Learned estimates of DFT results for real and hypothetical materials:

ML-r2SCAN+rVV10 run on orthorhombic Ca19Zn2Ge3P10 (Pbcm), 300 K finished: lattice component of thermal diffusivity = 1.03 mm²/s